Estimated by a model fitted to DFT

According to ML-r2SCAN+rVV10, Mo3Ge(100) (Pm-3n) deposited on Zr3O(10-11) (R-3c) has a work of separation of 3.78 J/m².